Surrogate-model predictions for possibly hypothetical materials:

Q: What does ML-r²SCAN give for the (101̄4) face of MnAu₆Zn₈ (R3̄)?
A: The specific surface energy is 0.99 J m-2.

Q: What does ML-r²SCAN+rVV10 give for RbLiCeSe3 (P21/m)?
A: The hole mass is 3.5 m_e.

Q: What does ML-PBEsol give for the (100) surface of K2AcIrO6 (C2/m)?
A: The specific surface energy is 0.52 J m-2.

Q: What does ML-r²SCAN, quasi-harmonic to first order give for Sr₃Ni₆Al₂ (Im3̄m)?
A: The r2SCAN-calculated average linear thermal expansivity at room temperature is 14.5 10⁻⁶/K.

Task: estimate the ML-r²SCAN+rVV10 result for K₆SnBi₂Pt₃O₁₀ (P2₁/c).
Answer: predicted band gap 0.86 eV

Task: estimate the ML-r²SCAN+rVV10 result for amorphous Hf41Si25Zn19Na15 oxynitride with 43% N (remark: a learned potential made the glass).
Answer: energy of formation from the elements -2.23 eV atom⁻¹

Task: estimate the ML-r²SCAN result for the (11-20) surface of Cs2CaP2S6 (P63/m).
Answer: VBM depth below vacuum 4.96 eV

Q: What does ML-r²SCAN give for B₁₅AsS₁₆ (Cm)?
A: The electronic dielectric permittivity εel (r2SCAN meta-GGA) is 6.56.

Q: What does ML-r²SCAN give for the (Ta_Mg + Mg_Ta) defect complex in Ba₂Mg₁₂Ta₅ (R3̄m) (charge: 0)?
A: The energy required to interchange two atoms on nearby lattice sites is 0.95 eV.

Task: estimate the ML-r²SCAN result for the (110) face of LaFe₅Al₄ (Pmmm).
Answer: WF 3.68 eV

Q: What does ML-r²SCAN+rVV10 give for the TaAs₂(100) [C2/m]/TaVO₅(010) [Pnma] interface (remark: this method failed a lab check)?
A: The W_sep is 1.03 J m-2.

Task: estimate the ML-r²SCAN+rVV10 with HSE06 band edges result for MoS₂(0001) [P6₃/mmc] on Si(110) [Fd3̄m], coincidence cell 2.
Answer: VBO (MoS₂ relative to Si) -0.05 eV

Q: What does ML-HSE06 give for BaMo(PO₄)₂ (Cm)?
A: The electronic dielectric constant is 3.15.

Q: What does ML-r²SCAN+rVV10 give for the (Dy_Y + Y_Dy) defect complex in K₃Dy₂YS₆ (C2/m) (charge: 0)?
A: The energy required to interchange two atoms on nearby lattice sites is 0.04 eV.

Task: estimate the ML-r²SCAN result for Ba₃Si₅Ag₆Te₆S₈ (P2₁/c).
Answer: B0 35.3 GPa

Task: estimate the ML-r²SCAN result for Rh₂Ge on AlN(101̄0).
Answer: interfacial energy γ 2.26 J m-2

Task: estimate the ML-HSE06 result for amorphous gallium-arsenic-selenium-sulfur (11 at.% Ga, 7 at.% As, 64 at.% Se and 18 at.% S) (remark: a learned potential made the glass).
Answer: predicted band gap excluding tail states 1.98 eV

Q: What does ML-r²SCAN+rVV10 give for C₈H₁₆FeGd₄Na₂O₄S₂ (P2₁/c)?
A: The electron effective mass is 24.1 m_e.

Task: estimate the ML-QSGW result for MgTiO₃ (R3c).
Answer: predicted band gap 6.93 eV

Task: estimate the ML-r²SCAN result for CaTi₁₃Hg₆N₁₁ (Amm2).
Answer: B0 141 GPa

Task: estimate the ML-r²SCAN+rVV10 with HSE06 band edges result for LiNbO₂(0001) [P6₃/mmc] with a Tc(0001) [P6₃/mmc] overlayer (remark: this method failed a lab check).
Answer: φBn 2.29 eV

Q: What does ML-r²SCAN+rVV10 give for amorphous (Si₀.₄₆Ge₀.₄₅Ti₀.₀₉)O₂ (remark: a learned potential made the glass)?
A: The energy of formation from the elements is -2.43 eV atom⁻¹.

Q: What does ML-r²SCAN give for Tm₂Ti₂Mn₆Ga₂O₁₉ (Fd3̄m)?
A: The hole mass is 3.13 m_e.

Task: estimate the ML-r²SCAN+rVV10 with HSE06 band edges result for F on O's site in ZnIn2OSe3 (P1) (in the growth that favours it most) (remark: further charges may be stable).
Answer: energy of defect formation with the Fermi level at the gap centre -0.05 eV